The numbers that follow are not calculations or measurements: all are machine-learned estimates of what the specified method would give. Some random noise has been added.

When a single Hf interstitial sitting between the Rh film and the SiGe(001) surface (remark: an idealized interface) is treated with surrogate r2SCAN meta-GGA, the minimum segregation energy (interface minus semiconductor interior, at the most favourable site) is -4.17 eV.
We consider Zn substituting for Si at the interface that SiGe(001) forms with ZrSi2 (remark: an idealized interface), for which the surrogate r2SCAN meta-GGA segregation energy per dopant atom is -1.03 eV.
Turning to an interstitial Cr atom at an interface site in the Ta3Au (relaxed from COD 1510309)/Si(110) stack (remark: an idealized interface), the surrogate r2SCAN meta-GGA dopant segregation energy (best interface site relative to the semiconductor interior, negative if the interface is preferred) amounts to -3.0 eV.
Note that the surrogate r2SCAN meta-GGA best-site segregation energy for the Ti_i defect at the boundary between Ge(001) and a film of Ru (remark: an idealized interface) is -2.31 eV.
In surrogate r2SCAN meta-GGA, the dopant segregation energy (best interface site relative to the semiconductor interior, negative if the interface is preferred) associated with one Bi atom in place of a host Si atom at the interface of Si(111) with an overlayer of ScNi2Ga (remark: an idealized interface) is about -1.1 eV.
Based on surrogate r2SCAN meta-GGA, the segregation energy (dopant energy at the best interface site minus that inside the semiconductor) for N on a host lattice site at the interface of NiSi on Ge(001) (remark: an idealized interface) is estimated at -1.74 eV.
[surrogate r2SCAN meta-GGA] The dopant segregation energy for the Er5Si3/Si(111) heterointerface hosting the B_Si substitutional defect (remark: an idealized interface) is -0.5 eV.
The table lists the surrogate r2SCAN meta-GGA interface segregation energy (referenced to the dopant inside the semiconductor, negative if the best interface site attracts it) for substitutional S on the Si site at the boundary between Si(001) and a film of La0.8Si0.2O1.6 (remark: an idealized interface; a learned potential made the glass) as -2.2 eV.
With surrogate r2SCAN meta-GGA, the interfacial segregation energy (energy at the preferred interface site, taking the semiconductor interior as zero) for Ti2In5 on Si(111) with one B atom in place of a host Si atom at the interface (remark: an idealized interface) is about -1.4 eV.
The short answer is that the surrogate r2SCAN meta-GGA interface segregation energy (lowest-energy interface site minus semiconductor bulk site) for an interface between PdSn3 (relaxed from COD 1536193) and Si(110) containing an extra Ni atom between lattice sites (remark: an idealized interface) is about -1.3 eV.
